According to ML-RPBE, the (001) facet of Ta₂Zr₂C₃N in P4/mmm, tetragonal has an O adsorption energy (RPBE) of -0.3 eV.
At the ML-r2SCAN+rVV10 level, IrSO₄ in P2₁, monoclinic shows a formation energy from the elements of -1.0 eV/atom.